## (010)-oriented KCaZnBr5 surface (C2/c, #15), from the bulk band edges
ML-r²SCAN+rVV10 results
ionization potential: 7.09 eV

## (30-2)-oriented C4H8N10O4 surface (P21/c, #14), from the bulk band edges
ML-r²SCAN results
ionization potential: 6.77 eV

## (001)-oriented Ag5PO4 surface (Pnnm, #58), from the bulk band edges
ML-HSE results
ionization potential: 5.89 eV

## Nd2NiMnO6 (P21/c), (012) surface, from the bulk band edges
ML-HSE results
remark: 4f levels left out
ionization potential: 6.69 eV

## (001)-oriented ZrO2 surface (I41/amd, #141), from the bulk band edges
ML-r²SCAN results
ionization potential: 7.32 eV

## (10-1)-oriented K6Sr2Ce3Y4GaTe17 surface (C2, #5), from the bulk band edges
ML-r²SCAN+rVV10 results
ionization potential: 4.14 eV

## (10-10)-oriented Ba3Sr3As2P4 surface (P-62m, #189), from the bulk band edges
ML-r²SCAN+rVV10 results
ionization potential: 2.81 eV

## (001)-oriented Ca8PtSi2O14 surface (C2, #5), from the bulk band edges
ML-r²SCAN results
ionization potential: 4.24 eV

## (011)-oriented Pt2HfO6 surface (Pmn21, #31), from the bulk band edges
ML-HSE results
ionization potential: 7.51 eV

## (110)-oriented LiBe2GaO4 surface (I-42m, #121), from the bulk band edges
ML-HSE results
ionization potential: 7.73 eV

## (100)-oriented Sc2TeO6 surface (P42/mnm, #136), from the bulk band edges
ML-r²SCAN results
ionization potential: 8.17 eV

## (001)-oriented Gd3Ga2GeO8 surface (P-1, #2), from the bulk band edges
ML-r²SCAN+U results
ionization potential: 4.78 eV

## (310)-oriented Sr2BiGaO6 surface (I4/m, #87), from the bulk band edges
ML-r²SCAN results
ionization potential: 6.58 eV

## (10-1)-oriented Cs2CrLi4F10 surface (P21/c, #14), from the bulk band edges
ML-r²SCAN+U results
ionization potential: 6.70 eV

## (10-1)-oriented SrAlSnF8 surface (P-1, #2), from the bulk band edges
ML-HSE results
ionization potential: 7.78 eV

## (31-4)-oriented Zn2NiMoO6 surface (P1, #1), from the bulk band edges
ML-r²SCAN+U+rVV10 results
ionization potential: 7.13 eV

## (001)-oriented Ba3Ti2O5F4 surface (I4/mmm, #139), from the bulk band edges
ML-r²SCAN results
ionization potential: 4.62 eV

## (331)-oriented double perovskite Ba2HoRuO6 surface, from the bulk band edges
ML-r²SCAN results
remark: 4f levels left out
ionization potential: 4.39 eV

## (10-1)-oriented PdMn(PO4)2 surface (C2/m, #12), from the bulk band edges
ML-HSE results
ionization potential: 8.84 eV

## (100)-oriented SrBeH4 surface (Pnma, #62), from the bulk band edges
ML-HSE results
ionization potential: 6.42 eV

## Mg2CdZnS4 (I-42m), (001) surface, from the bulk band edges
ML-HSE results
ionization potential: 6.86 eV

## (10-11)-oriented NiSb3O6 surface (P-3, #147), from the bulk band edges
ML-HSE results
ionization potential: 6.03 eV

## (10-10)-oriented Ba9Mg6Sn5S12O8 surface (P63, #173), from the bulk band edges
ML-HSE results
ionization potential: 4.39 eV

## (0001)-oriented ZrP2O6Cl2 surface (P-3m1, #164), from the bulk band edges
ML-HSE results
ionization potential: 8.59 eV

## (210)-oriented ordered Zr0.5Ti0.5O2 surface (I41/amd, #141), from the bulk band edges
ML-HSE results
ionization potential: 8.57 eV

## CaCo2O4 (Pbcm), (100) surface, from the bulk band edges
ML-HSE results
ionization potential: 3.77 eV

## (01-12)-oriented SrHf(GaO3)2 surface (R-3, #148), from the bulk band edges
ML-r²SCAN results
ionization potential: 6.73 eV

## (010)-oriented Mg2PSe surface (Cmmm, #65), from the bulk band edges
ML-HSE results
ionization potential: 4.89 eV

## (101)-oriented Y3Si2Ag3TeS12 surface (Cm, #8), from the bulk band edges
ML-HSE results
ionization potential: 6.23 eV

## (010)-oriented SrYb(CN2)Br2 surface (Cm, #8), from the bulk band edges
ML-r²SCAN results
ionization potential: 2.94 eV

## Pt2Ga2O7 (P2/m), (010) surface, from the bulk band edges
ML-r²SCAN results
ionization potential: 6.65 eV

## (1-12)-oriented Sc2Ti4O11 surface (P-1, #2), from the bulk band edges
ML-HSE results
ionization potential: 8.11 eV